Estimates, from a fitted model

# ML-estimated θ_D [kelvin]; ML-estimated thermal conductivity [W/m·K]; ML-estimated bulk modulus [gigapascals]
Nb2Co3Al: 420 17.6 216
ZnHfMo₃S₁₂: 250 1.82 28.5
LaFe₄Bi₁₂: 170 1.60 66
Ba₃Ca₃Sb₄: 190 1.48 30.2
Ce₃Be₂As₆: 290 2.37 84
S₃P₂: 230 2.91 13.7
CeFe₂Si₂: 400 6.4 115
GdPdPb: 200 7.3 87
La₂N₃B: 380 3.62 120
SmYCd: 200 9.2 49.8
Gd₄TlRu: 180 1.20 60
EuZr3Se7: 220 1.17 47.9
Hf0.88Ta0.12: 190 16.3 106
HoAgAs₂: 250 16.8 85
Cr₂CoSn: 370 6.2 140
Si₁₂Pt₄S: 340 10.7 149